Rough figures, taken from calculations and perturbed at random

formula & space group & case & method & remark & result \\
\hline
diamond cubic Si & - & germanium–tellurium complex (Ge$_{Si}$–Te$_{Si}$) & approximate HSE06 hybrid DFT & - & pair binding energy for E$_{F}$ = E$_{v}$ + E$_{g}$/2 (> 0 is attractive) 0.03 eV \\
wurtzite AlN & - & calcium–hydrogen complex (Ca$_{Al}$–H$_{i}$) & approximate HSE06 hybrid DFT & - & pair binding energy for Ca$_{Al}$[0] + H$_{i}$[+] ⇌ (Ca$_{Al}$-H$_{i}$)[+] (> 0 is attractive) 1.42 eV \\
α-quartz SiO$_{2}$ & - & germanium–vacancy complex (Ge$_{Si}$–V$_{O}$) & approximate HSE06 hybrid DFT & - & acceptor level (−/0) above E$_{v}$ 7.24 eV \\
o-HfO$_{2}$ & Pca2$_{1}$ & nitrogen–vacancy complex (N$_{O}$–V$_{O}$) & approximate HSE06 hybrid DFT & N_O–v_O(+6) may not be converged; a level of N_O–v_O may be missing & pair binding energy for N$_{O}$[4+] + V$_{O}$[2+] ⇌ (N$_{O}$-V$_{O}$)[6+] (> 0 is attractive) -0.43 eV \\